Estimated by a model fitted to DFT

Compound, Functional, Remark, Interfacial work of separation [J/m2]
HfTe₅(010)/CaF₂(111) interface, estimated r2SCAN+rVV10, this method failed a lab check: work of separation, 0.2